Estimates for ideal, clean interfaces

Formula; Theory; Remark; Work of separation [J m⁻²]
tetragonal Si3Ge(112) [diamond structure (110)]/tetragonal ZnF2(110); ML-estimated r2SCAN+rVV10; -; 1.2
MAX-phase Ti2AlN(10-10)/zircon-type HfSiO4(110); ML-estimated r2SCAN+rVV10; this method failed a lab check: work of separation; 1.06
fcc Ac(100)/Pu2C3-type Y2C3(100); ML-estimated r2SCAN+rVV10; -; 1.75
I4/m Zr5Te4(110) on Pnma Sb2S3(101); ML-estimated r2SCAN+rVV10; this method failed a lab check: work of separation; 0.88
tetragonal ZnGa2Te4(100)/rhombohedral BaTiO3(11-20); ML-estimated r2SCAN+rVV10; -; 0.24
cubic NiMnSb(111)/cubic ZrO2(110); ML-estimated r2SCAN+rVV10; this method failed a lab check: work of separation; 2.13
orthorhombic Pt3Ge2(001)/hexagonal Ti5Si3(0001); ML-estimated r2SCAN+rVV10; -; 3.59
NbN(001)/Al(111) interface; ML-estimated r2SCAN+rVV10; this method has passed no lab check, and failed one on pairs that react; 1.76
orthorhombic KO(110)/rhombohedral Ga3PO7(11-20); ML-estimated r2SCAN+rVV10; -; 1.57
fcc Co(100)/bcc Ta(110); ML-estimated r2SCAN+rVV10; -; 5.03
rhombohedral AgScO2(0001)/orthorhombic Si2N2O(100); ML-estimated r2SCAN+rVV10; -; 1.41
Fm-3m Ag(110) on Pm-3m HoRh(111); ML-estimated r2SCAN+rVV10; -; 2.6
Pm-3m ThRh3(111) on Ccce AuSn4(001); ML-estimated r2SCAN+rVV10; -; 2.73
cubic LaS(100)/rhombohedral SrCN2(01-12); ML-estimated r2SCAN+rVV10; this method failed a lab check: work of separation; 0.98
Cmcm NiB(010) on Pm-3m ScPt(110); ML-estimated r2SCAN+rVV10; -; 2.78
hexagonal Y5Ge3(0001)/fcc Ni(111); ML-estimated r2SCAN+rVV10; -; 3.07
tetragonal CaMoO4(112)/triclinic Ca2V2O7(101); ML-estimated r2SCAN+rVV10; -; 0.85
orthorhombic RuB2(001)/orthorhombic PtGe(001); ML-estimated r2SCAN+rVV10; -; 2.91
CsCl-type LiTl(111)/fcc Pt(110); ML-estimated r2SCAN+rVV10; -; 3.52
orthorhombic BaPd(010)/hexagonal Hf5Ge3(10-11); ML-estimated r2SCAN+rVV10; -; 1.78
Pm-3m TbMg(110) on P21/c Sr2B2O5(001); ML-estimated r2SCAN+rVV10; this method failed a lab check: work of separation; 1.13
P63/m Nb3Se4(11-20) on P4/nmm BaHI(001); ML-estimated r2SCAN+rVV10; this method failed a lab check: work of separation; 0.16
fcc Co(100)/trigonal SnS2(0001); ML-estimated r2SCAN+rVV10; this method failed a lab check: work of separation; 2.51
P4/mmm TiAl(110) on P-3m1 Hf2N2S(01-11); ML-estimated r2SCAN+rVV10; this method failed a lab check: work of separation; 1.66